Sc5B2Si (space group I4/mcm)
functional: ML-DFT-r2SCAN
estimated E_g: 0.0 eV

Mo(100) contact to 1L MoSi2N4
functional: ML-r²SCAN+rVV10 with HSE06 band edges
remark: this method failed a lab check
Schottky barrier height for electrons: -0.1 eV

amorphous Si28As48Sb10S14
functional: ML-r²SCAN+D3
remark: a learned potential made the glass
estimated E_g (without band tails): 1.4 eV

Cu3ZnCr4O16 (space group P1, #1)
functional: ML-DFT-r2SCAN
G: 28 GPa

Cr5Si2O12 (space group P-1)
functional: ML-r²SCAN+U
m_e*: 13 m_e

Ba2Zn2Sb2O (space group P6_3/mmc, #194)
functional: ML-r²SCAN+rVV10 and PBEsol+U
electronic contribution to the dielectric constant: 12

Sr2CaUO6 (space group Fm-3m, #225), neutral Ca-site vacancy (V(Ca)), μ_Ca at the Ca-rich limit
functional: ML-DFT-r2SCAN
formation enthalpy: 9.2 eV

Ca2NbEuO6 (space group I4/m)
functional: ML-r²SCAN+U
hole eff. mass: 4 m_e

Rh6Ni4Pd3Cu11 (space group P2/m, #10)
functional: ML-DFT-r2SCAN
estimated E_g: 0.0 eV

MnCoGeMoO6 (space group R3)
functional: ML-r²SCAN+U
m_e*: 5 m_e

Mo8PdRhW10 (space group Im-3, #204)
functional: ML-DFT-r2SCAN
enthalpy of formation: 0.1 eV atom⁻¹

Mg2Ti3O8 (space group P6_3mc, #186)
functional: ML-r²SCANh
remark: without LO-TO splitting
highest phonon wavenumber at q = 0 (without LO–TO splitting): 753 cm⁻¹

C16H15NO (space group P1, #1)
functional: ML-r²SCAN+rVV10
hole eff. mass: 9 m_e

tetragonal CdSnP2(110)/pyrochlore La2Zr2O7(110) junction
functional: ML-r²SCAN+rVV10 with HSE06 band edges
barrier height for holes going from the film to the substrate: 2.5 eV

Hg0.25Zn0.75S0.0625Te0.9375/AlGaSb (Al content 68.75%) heterostructure (substrate: InP(001))
functional: ML-HSE06 with spin–orbit coupling
remark: this method failed a lab check
barrier height for holes going from the first layer to the second layer: -0.4 eV

cubic HfB12(111) deposited on trigonal Pd3P2S8(0001)
functional: ML-r²SCAN+rVV10 with HSE06 band edges
remark: this method failed a lab check
Schottky barrier height for electrons: 0.8 eV